Estimated by a model fitted to DFT

When the nearest-neighbour pair of Mg on the Si sublattice and the Be_Si substitutional defect in 3C-SiC (space group F-43m) is calculated with estimated HSE06, the charge-neutral pair binding energy is 0.68 eV. We ran ML-estimated HSE06 on the first-neighbour pair formed by the P-on-N substitution and the Zr-on-Al substitution in wurtzite AlN (space group P63mc) and found that its complex binding energy for total charge +2 is -0.47 eV. We ran ML-predicted HSE06 on Si on B's site next to interstitial Co in cubic BN and found that its binding energy associated with Si_B(+1) + Co_i(+1) → Si_B–Co_i(+2) is -0.8 eV. We ran surrogate HSE06 on the P_In substitutional defect immediately neighbouring the P_O substitutional defect in bixbyite In2O3 (space group Ia-3) and found that its binding energy (positive if they attract) (between neutral defects) is 2.73 eV. When hydrogen substituting for silicon paired with tin replacing a germanium atom in SiGe, ordered as zinc blende (the real alloy is random) is calculated with ML-HSE06, the energy released by the reaction H_Si(-3) + Sn_Ge(0) → H_Si–Sn_Ge(-3) is 0.41 eV. We ran ML-predicted HSE06 on Hf in place of one Al atom paired with a Mn atom occupying an Al site in α-Al2O3 and found that its binding energy associated with Hf_Al(+1) + Mn_Al(+2) → Hf_Al–Mn_Al(+3) is -0.75 eV. When substitutional Ge on the Ga site in the first coordination shell of Zn substituting for Ga in β-Ga2O3 (space group C2/m) is calculated with ML-estimated HSE06, the defect-pair binding energy for Ge_Ga(+1) + Zn_Ga(0) → Ge_Ga–Zn_Ga(+1) is 0.15 eV. When a complex of Cl on the Sb site and Li replacing a Ga atom in cubic GaSb is calculated with ML-predicted HSE06, the E_B (neutral) is 2.49 eV. We ran ML-estimated HSE06 on Bi at a site normally held by Ge and the Ge vacancy side by side in germanium and found that its neutral complex dissociation energy is 1.91 eV. We ran estimated HSE06 on a nearest-neighbor pair of Lu in place of one Sc atom and a Ge_Sc substitution in cubic Sc2O3 (space group Ia-3) and found that its binding energy for all-neutral constituents is 0.08 eV. When a complex of a Ge_Si substitution and an extra, interstitial beryllium atom in diamond cubic Si is calculated with surrogate HSE06, the pair binding energy at total charge 0 is 0.09 eV. When a complex of Ca substituting for Hf and La substituting for Hf in HfO2 (space group Pca21) is calculated with ML-predicted HSE06, the complex binding energy, Ca_Hf(0) + La_Hf(-1) → Ca_Hf–La_Hf(-1) is 0.47 eV. We ran ML-predicted HSE06 on a nearest-neighbor pair of a tellurium atom occupying an arsenic site and chlorine in place of one arsenic atom in cubic GaAs and found that its binding energy of the complex formed via Cl_As(+2) + Te_As(+1) → Cl_As–Te_As(+3) is -0.48 eV. We ran surrogate HSE06 on a nearest-neighbor pair of iron on the zirconium site and a Ca_Zr substitution in HfZrO4 (space group Pc) (an ordered alloy) and found that its neutral binding energy is 0.64 eV. When interstitial Mn in the first coordination shell of substitutional P on the Ge site in rutile GeO2 is calculated with ML-estimated HSE06, the neutral complex dissociation energy is 1.35 eV. When Mo occupying one Ga site immediately neighbouring Al at a site normally held by Ga in wurtzite GaN (space group P63mc) is calculated with ML-HSE06, the binding energy of the pair in charge state +2 is -0.05 eV. When the Ge_B-Si_B complex in zinc-blende BAs is calculated with estimated HSE06, the binding energy of the pair in charge state +2 is -0.47 eV. When W in place of one Sn atom beside Cl replacing an O atom in rutile SnO2 is calculated with ML-estimated HSE06, the binding energy (positive if they attract) (Cl_O(+1) + W_Sn(+1) → Cl_O–W_Sn(+2)) is -0.38 eV. We ran ML-HSE06 on a single Li interstitial and interstitial Na side by side in bulk 2H-MoS2 and found that its binding energy (positive if they attract) (Fermi level at mid-gap) is -0.35 eV. When one Hf atom in place of a host Be atom adjacent to the Hf-on-Be substitution in wurtzite BeO (space group P63mc) is calculated with ML-estimated HSE06, the neutral complex dissociation energy is 2.03 eV. When Sn substituting for Mg beside a F_O substitution in MgO (space group Fm-3m) is calculated with surrogate HSE06, the binding energy (positive if they attract) (F_O(+1) + Sn_Mg(-1) → F_O–Sn_Mg(0)) is 1.09 eV. When B occupying one Ga site and the V_P defect side by side in zinc-blende GaP is calculated with surrogate HSE06, the neutral binding energy is 0.27 eV. We ran ML-HSE06 on the Na_i-Na_i complex in anatase TiO2 and found that its pair binding energy for a Fermi level at the host's own trapped hole's level is -0.06 eV. We ran ML-predicted HSE06 on substitutional gallium on the oxygen sublattice next to tellurium in place of one oxygen atom in α-quartz SiO2 and found that its defect-pair binding energy for Ga_O(0) + Te_O(0) → Ga_O–Te_O(0) is 1.46 eV. When the Ge_C-F_i complex in diamond is calculated with ML-HSE06, the binding energy with pair and constituents neutral is 0.41 eV. We ran ML-estimated HSE06 on B on Zn's site next to Nb on Zn's site in zinc-blende ZnSe and found that its stabilization energy of the pair in B_Zn(+1) + Nb_Zn(+1) → B_Zn–Nb_Zn(+2) is -0.15 eV. When Cd occupying one Zn site with an empty Zn lattice site as its nearest neighbour in wurtzite ZnO is calculated with ML-HSE06, the binding energy when E_F lies at the valence band's top is 0.28 eV. We ran ML-estimated HSE06 on I on O's site next to Ta on Zr's site in monoclinic ZrO2 and found that its energy lowering upon pairing, I_O(0) + Ta_Zr(0) → I_O–Ta_Zr(0) is 0.65 eV. When the Ca_Zn substitutional defect directly beside Lu on the Zn sublattice in zinc-blende ZnS is calculated with ML-predicted HSE06, the charge-conserving binding energy for Ca_Zn(0) + Lu_Zn(-1) → Ca_Zn–Lu_Zn(-1) is 0.08 eV. We ran ML-predicted HSE06 on a complex of Zn replacing an Y atom and interstitial N in bixbyite Y2O3 and found that its fixed-charge binding energy (q = -1) is 0.83 eV. We ran ML-predicted HSE06 on the Ga_Si-Zr_Si pair in beta-Si3N4 (space group P63/m) and found that its binding energy (positive if they attract) (Ga_Si(0) + Zr_Si(0) → Ga_Si–Zr_Si(0)) is 0.08 eV. When substitutional Zn on the Cu site directly beside Al occupying one Cu site in cuprite Cu2O is calculated with surrogate HSE06, the complex binding energy with E_F at the valence band's top is -2.1 eV.